Estimated by a model fitted to DFT

C on Hf's site next to I on O's site in monoclinic HfO2 in P21/c was studied in estimated HSE06, where its E_bind ((C_Hf-I_O) (q = -3) from C_Hf (q = -4) + I_O (q = +1), > 0 is attractive) equals 3.81 eV.